Estimated by a model fitted to DFT

cubic Sc2O3, Y_Sc–C_i complex by estimated HSE06 → pairing energy (neutral pair from neutral constituents, positive = bound) 0.3 eV
tetragonal GeO2, Br_O–Cd_Ge complex by surrogate HSE06 → pairing energy (E_F at the VBM, positive = bound) 1.2 eV
zircon-type HfSiO4, Cl_O–N_O complex by estimated HSE06 → pairing energy ((Cl_O–N_O)⁶⁺ formed from Cl_O¹⁺ + N_O⁵⁺, positive = bound) -1.6 eV
HfZrO4 [Pc], Ti on Hf's site next to interstitial C, an ordered alloy by estimated HSE06 → pairing energy ((Ti_Hf–C_i)⁰ formed from Ti_Hf⁰ + C_i⁰, positive = bound) 0.89 eV